Surrogate-model predictions

Q: What does ML-predicted HSE06 give for one Mg atom in place of a host Ga atom in the first coordination shell of the K-on-Ga substitution in zinc-blende GaP (F-43m) (remark: shallow levels aren't counted)?
A: The energy of the 0/-1 transition below the conduction band bottom is 1.99 eV.

Q: What does ML-predicted HSE06 give for Ta on Hf's site next to interstitial Na in monoclinic HfO2?
A: The binding energy of the complex formed via Ta_Hf(-1) + Na_i(0) → Ta_Hf–Na_i(-1) is 0.45 eV.

Q: What does ML-HSE06 give for the nearest-neighbour configuration of Sn at a site normally held by C and the Al-on-Si substitution in 3C-SiC (remark: shallow levels aren't counted)?
A: The ε(+1/0) − E_V is 0.91 eV.

Q: What does surrogate r2SCAN give for interstitially diffusing He in Au (fcc)?
A: The long-range migration barrier is 0.21 eV.

Q: What does ML-predicted HSE06 give for interstitial Co next to interstitial vanadium (V, which isn't a vacancy) in diamond cubic Si (Fd-3m)?
A: The binding energy E_b for (Coᵢ–vanadiumᵢ)[0] from Coᵢ[0] + vanadiumᵢ[0] (energy released on pairing) is 0.93 eV.

Task: estimate the estimated HSE06 result for the nearest-neighbour configuration of substitutional Ta on the Si site and a single Be interstitial in beta-Si3N4 (remark: shallow levels aren't counted).
Answer: location of ε(0/-1) above the valence band edge 4.19 eV

Q: What does ML-estimated HSE06 give for a complex of one F atom in an interstitial position and C on the Ga sublattice at nearest-neighbour separation in wurtzite GaN (P63mc)?
A: The pair binding energy at total charge +1 is 1.74 eV.

Q: What does ML-HSE06 give for the nearest-neighbour configuration of P substituting for O and As at a site normally held by Ga in monoclinic Ga2O3?
A: The pair binding energy (As_Ga(+2) + P_O(-1) → As_Ga–P_O(+1)) is 1.95 eV.

Q: What does estimated HSE06 give for interstitial K next to interstitial K in cubic CdTe?
A: The binding energy for E_F pinned at the conduction band's bottom is -0.28 eV.

Q: What does ML-HSE06 give for an O atom at an interstitial site beside P on the La site in A-La2O3?
A: The defect-pair binding energy for P_La(-2) + O_i(-2) → P_La–O_i(-4) is 0.27 eV.

Q: What does ML-predicted r2SCAN give for Si in interstitial configuration in the 0 charge state in In2O3 (Ia-3) (bixbyite)?
A: The migration barrier is 1.51 eV.

Task: estimate the ML-HSE06 result for the nearest-neighbour pair of Fe at a site normally held by Zr and the Zr vacancy in monoclinic ZrO2 (P21/c) (remark: shallow levels aren't counted).
Answer: +1/0 level relative to the VBM 0.79 eV

Task: estimate the ML-predicted r2SCAN result for the +2 state of Hf_i in TiO2 (anatase).
Answer: diffusion barrier 1.61 eV

Task: estimate the estimated HSE06 result for a complex of Mg at a Ga site and interstitial K in zinc-blende GaAs (F-43m).
Answer: complex binding energy for total charge 0 0.42 eV

Task: estimate the ML-predicted HSE06 result for Si replacing an In atom beside a Na_In substitution in ZB InP.
Answer: binding energy (positive if they attract) (Na_In(0) + Si_In(+1) → Na_In–Si_In(+1)) 0.43 eV

Q: What does ML-HSE06 give for a single In atom replacing Al in the first coordination shell of the Zn_Al substitutional defect in wurtzite AlN (remark: shallow levels aren't counted)?
A: The location of ε(0/-1) above the valence band edge is 0.95 eV.

Task: estimate the estimated HSE06 result for the Sc_Zr substitutional defect immediately neighbouring Al on the Zr sublattice in HfZrO4 (Pc) (an ordered alloy) (remark: shallow levels aren't counted).
Answer: ε(+1/0) above the valence band maximum 0.55 eV

Q: What does surrogate HSE06 give for the As_W-Se_S pair in tungstenite (WS2) (P63/mmc)?
A: The binding energy, neutral complex from neutral partners is -0.07 eV.

Task: estimate the surrogate HSE06 result for a single Se atom replacing N in the first coordination shell of F at a site normally held by N in BN (F-43m).
Answer: binding energy (positive if they attract) (Fermi level at the conduction band's bottom) 2.51 eV

Task: estimate the ML-predicted HSE06 result for substitutional Mo on the Al site as a nearest neighbour of one Cu atom in an interstitial position in theta-Al2O3 (C2/m) (remark: shallow levels aren't counted).
Answer: -1/-2 thermodynamic level (from VBM) 6.43 eV

Task: estimate the ML-predicted HSE06 result for interstitial F as a nearest neighbour of an extra Cu atom between lattice sites in α-quartz SiO2.
Answer: binding energy for all-neutral constituents 5.87 eV

Task: estimate the ML-estimated HSE06 result for a nearest-neighbor pair of a S atom occupying a Ge site and Au at a Ge site in α-Ge.
Answer: binding energy (positive if they attract) (Au_Ge(-1) + S_Ge(+2) → Au_Ge–S_Ge(+1)) 1.49 eV

Task: estimate the surrogate HSE06 result for Ag occupying one Mo site in the first coordination shell of an empty S lattice site in 2H-MoS2 (P63/mmc).
Answer: binding energy for E_F pinned at the conduction band's bottom 0.78 eV

Q: What does surrogate r2SCAN give for interstitial vanadium diffusion in Al1 As1 (q=+3)?
A: The migration barrier is 1.5 eV.